Surrogate-model predictions

estimated HSE06 run on β-Ga2O3, Ag at a site normally held by Ga with Ge occupying one Ga site as its nearest neighbour finished: pair binding energy for a Fermi level at mid-gap = 0.93 eV
estimated HSE06 run on wurtzite GaN (P63mc), C-on-Ga substitution immediately neighbouring the Fe interstitial finished: E_B (neutral) = 1.57 eV
surrogate HSE06 run on B3 AlAs, extra, interstitial F atom beside a C interstitial finished: binding energy of the pair in charge state +1 = 1.5 eV
surrogate HSE06 run on SiGe, ordered as zinc blende (the real alloy is random), F_i defect as a nearest neighbour of Sb at a site normally held by Ge finished: binding energy (positive if they attract) (between neutral defects) = 1.55 eV
ML-HSE06 run on rhombohedral LaAlO3, N-on-O substitution with S at a site normally held by O as its nearest neighbour finished: stabilization energy of the pair in N_O(+3) + S_O(+4) → N_O–S_O(+7) = 0.03 eV
ML-estimated HSE06 run on hexagonal La2O3, complex of Ta in place of one La atom and Ta replacing a La atom finished: binding energy (positive if they attract) (Ta_La(0) + Ta_La(0) → Ta_La–Ta_La(0)) = 0.62 eV
estimated HSE06 run on zinc-blende GaP, nearest-neighbour pair of the S_P substitutional defect and an interstitial Be atom finished: binding energy when E_F lies at the valence band's top = -1.08 eV
ML-HSE06 run on rutile GeO2, Si on Ge's site next to Zn on Ge's site finished: charge-conserving binding energy for Si_Ge(0) + Zn_Ge(-2) → Si_Ge–Zn_Ge(-2) = 0.15 eV
estimated HSE06 run on C (Fd-3m), Si_C substitutional defect in the first coordination shell of Cu at an interstitial site finished: E_B (neutral) = 0.18 eV
surrogate HSE06 run on alpha-quartz SiO2, As_O substitutional defect and Al substituting for Si on neighbouring sites finished: binding energy of the +1 complex = 3.07 eV
ML-estimated HSE06 run on HfZrO4 (Pc), O monovacancy in the first coordination shell of W on the Hf sublattice, an ordered alloy finished: binding energy for E_F pinned at the conduction band's bottom = 0.92 eV
estimated HSE06 run on monoclinic HfO2, vacancy of O next to interstitial N finished: energy gain upon v_O(+2) + N_i(-3) → v_O–N_i(-1) = 3.81 eV
estimated HSE06 run on rutile (TiO2), F substituting for O in the first coordination shell of the Sb-on-Ti substitution finished: pair binding energy (F_O(+1) + Sb_Ti(0) → F_O–Sb_Ti(+1)) = -0.01 eV
estimated HSE06 run on 4H-SiC (P63mc, no. 186), substitutional tin impurity at the carbon site paired with a substitutional vanadium impurity at the silicon site finished: binding energy of the complex for (Sn_{C}-vanadium_{Si}) (q = -1) formed from Sn_{C} (q = 0) + vanadium_{Si} (q = -1) (positive if bound) = 0.69 eV
ML-estimated HSE06 run on bixbyite In2O3, Hf_In substitution paired with Re in place of one In atom finished: complex binding energy for total charge +4 = -0.93 eV
ML-estimated HSE06 run on zinc-blende BAs, complex of the Lu-on-B substitution and the Mn_B substitutional defect at nearest-neighbour separation finished: binding energy (positive if they attract) (between neutral defects) = 0.06 eV
ML-predicted HSE06 run on CaF2 (Fm-3m), single Ti atom replacing Ca as a nearest neighbour of O on the F sublattice finished: energy released by the reaction O_F(+1) + Ti_Ca(+2) → O_F–Ti_Ca(+3) = -0.41 eV
ML-predicted HSE06 run on zinc-blende GaAs, C on Ga's site next to Nb on Ga's site finished: binding energy (positive if they attract) (Fermi level at the conduction band's bottom) = 0.45 eV
surrogate HSE06 run on romarchite (SnO), nearest-neighbour configuration of a single K interstitial and Ti substituting for Sn finished: binding energy with the Fermi level at mid-gap = 0.07 eV
ML-estimated HSE06 run on crystalline InGaZnO4, with Ga and Zn ordered in rows, one Na atom in place of a host Zn atom with Ta substituting for Ga as its nearest neighbour finished: binding energy (positive if they attract) (Fermi level at mid-gap) = 0.81 eV
ML-estimated HSE06 run on alpha-Al2O3, beryllium in place of one aluminum atom next to a lanthanum atom occupying an aluminum site finished: binding energy with pair and constituents neutral = 0.95 eV
ML-HSE06 run on monoclinic ZrO2 (P21/c), substitutional S on the O site and a vacant Zr site side by side finished: pair binding energy at total charge +2 = 6.29 eV
estimated HSE06 run on wurtzite ZnO, complex of C at an O site and S substituting for O finished: binding energy at E_F = mid-gap = 0.44 eV
surrogate HSE06 run on rutile SnO2, Nb_Sn substitutional defect and Ca at a site normally held by Sn on neighbouring sites finished: neutral binding energy = 3.02 eV
surrogate HSE06 run on HfSiO4 (I41/amd), first-neighbour pair formed by the O vacancy and substitutional Ag on the Si site finished: binding energy (positive if they attract) (between neutral defects) = 6.89 eV
ML-HSE06 run on beta-Si3N4 (P63/m), nearest-neighbour pair of one Na atom in an interstitial position and O at a site normally held by N finished: binding energy (positive if they attract) (between neutral defects) = 2.89 eV
ML-predicted HSE06 run on wurtzite AlN, B substituting for Al paired with a Sn_Al substitution finished: binding energy, neutral complex from neutral partners = 0.48 eV
ML-HSE06 run on Si-I, interstitial Be as a nearest neighbour of Ga at a site normally held by Si finished: binding energy (positive if they attract) (Fermi level at the conduction band's bottom) = 0.15 eV
ML-predicted HSE06 run on CuAu-I ordered InGaAs2 (P-4m2), F on the As site next to Hf on the Ga site, an ordered alloy finished: equilibrium binding energy at mid-gap = 0.33 eV
surrogate HSE06 run on 2H-MoS2 (P63/mmc), vacancy on the S sublattice immediately neighbouring I substituting for S finished: binding energy, neutral complex from neutral partners = 1.28 eV
ML-predicted HSE06 run on C-type Sc2O3, complex of the Li-on-Sc substitution and the Nb_Sc substitutional defect at nearest-neighbour separation finished: energy gain upon Li_Sc(-2) + Nb_Sc(+2) → Li_Sc–Nb_Sc(0) = 1.3 eV
ML-HSE06 run on zinc-blende InP, Re in place of one In atom beside Lu substituting for In finished: energy lowering upon pairing, Lu_In(0) + Re_In(+1) → Lu_In–Re_In(+1) = 0.08 eV